Estimates, from a fitted model

For each compound: ML-estimated modulus of elasticity [GPa]; ML-estimated bulk modulus [GPa]; ML-estimated nanoindentation hardness [GPa]
Cmcm LaRhSi2 = 140 120 6.3
EuAl8Si4 = 103 74 5.3
HfSiS4 = 68 49.8 4.04
ZnRhNi = 182 177 3.39
Eu0.92Al0.08O = 135 108 5.9
ordered Sn0.25Si0.75Se = 39.5 32.4 1.73
InBMo2 = 231 187 5.7
Nb2Sc3H3N2 = 249 164 9.6
RuSi2 = 274 199 12.4
MgFe2Ti6Ge4Pt7 = 168 186 7.3
Ba2C3 = 34.1 36.2 2.96
Ti0.54Ta0.22V0.2328Mo0.0072C = 484 268 33.8
Ti2P3Sn2N3 = 138 91 6.5
P6222 PtSi2 = 189 174 10.5
Mn1.71Co0.29Si = 227 144 9.3
Ga0.6Sb1.4Se0.3 = 57 38.4 2.90